Learned estimates of DFT results for possibly hypothetical materials:

We ran ML-r2SCAN on AuAg6Li (No. 123) and found that its cohesive energy per atom with spin-orbit coupling (SOC) is 2.93 eV per atom.
We ran ML-r2SCAN+rVV10 on Zn2IrCu8 (No. 12) and found that its cohesive energy per atom with spin-orbit coupling (SOC) is 3.90 eV per atom.